Compound; Space group; System; Method; Remark; Result
face-centered cubic Al(110)/zinc-blende AgI(110) stack; -; -; ML-r2SCAN+rVV10 with HSE06 band edges; this method failed a lab check; electron barrier 0.97 eV
a-AsSeS (atomic ratio As:Se:S = 12:85:3); -; -; ML-r2SCAN+rVV10; a learned potential made the glass; density 4.18 g/cm³
ZrMoN2; Pnma; (010) surface; ML-r2SCAN+D4; -; work function 3.61 eV
BaAu4Sn3; Fm-3m, no. 225; -; ML-r²SCAN; -; estimated band gap 0.00 eV
RbCu3Se2; C2/m, no. 12; (1 1 0) surface; ML-r²SCAN; -; ionization potential 3.58 eV
Ti3C2Cl2–single-layer TiS3 interface; -; -; ML-r2SCAN+rVV10 with HSE06 band edges; this method failed a lab check; electron barrier 0.30 eV
Hf3PtC; Cmcm, no. 63; -; ML-r²SCAN; -; plasma frequency 3.08 eV
Ca3Cr2O8; C2, no. 5; -; ML-r2SCAN+U and HSE06; -; electronic permittivity 3.77
hexagonal CuS(0001)/tetragonal LaOCl(001) stack; -; -; ML-r2SCAN+rVV10 with HSE06 band edges; this method failed a lab check; electron barrier 1.33 eV
Ca3YNi4O12; Pm, no. 6; -; ML-r2SCAN+U; -; estimated band gap 0.00 eV
NbC; Fm-3m; -; ML-r²SCAN; -; resistivity at 300 K 21.9 μΩ cm
a-Zr–Si–O–N (21.8 at.% Zr, 15.8 at.% Si, 37.5 at.% O and 25 at.% N); -; -; ML-r2SCAN+rVV10; a learned potential made the glass; Young's modulus 138 GPa
Ni3GeS5; Pmmn, no. 59; -; ML-r2SCAN+rVV10; -; formation energy -0.41 eV per atom
NbCrN on ZnSe(001); -; -; ML-r²SCAN; -; interface energy 0.04 J/m²
FePt3; Pm-3m; Pt migration by the vacancy mechanism, path: the easiest; ML-r2SCAN on a learned potential's paths; -; migration barrier 1.51 eV
In0.6875Al0.3125As0.9375P0.0625/Al0.75In0.25As heterojunction grown on In0.25Al0.75As(001); -; -; ML-HSE06 + SOC; this method failed a lab check; electron barrier from the first layer into the second 0.52 eV